# Properties predicted by machine learning for real and hypothetical materials

According to ML-r2SCAN+U and HSE06, monoclinic BeZnSi2O6 [C2/c] has an IR intensity of the most intense mode of 1400 km/mol.